Estimated by a model fitted to DFT

formula  functional  remark  work of separation [J/m²]
scandium monogermanide (111)/cadmium diphosphide (100)  ML-estimated r2SCAN+rVV10  this method failed a lab check: work of separation  1.03
niobium diarsenide (001)/LiC (101)  ML-estimated r2SCAN+rVV10  this method failed a lab check: work of separation  1.34
SrPd5 (0001)/TbHg (111)  ML-estimated r2SCAN+rVV10  -  4.03
GST (0001)/SrMg2N2 (0001)  ML-estimated r2SCAN+rVV10  -  0.51
trivanadium silicide (100)/zirconium monosulfide (001)  ML-estimated r2SCAN+rVV10  -  1.9
P42/n Zr3Ge(100) on Pnnm CrB4(101)  ML-estimated r2SCAN+rVV10  -  3.83
PdCoO2 (01-12)/FeCo (110)  ML-estimated r2SCAN+rVV10  -  3.03
Nb3Te (111)/copper dialuminide (211)  ML-estimated r2SCAN+rVV10  -  3.59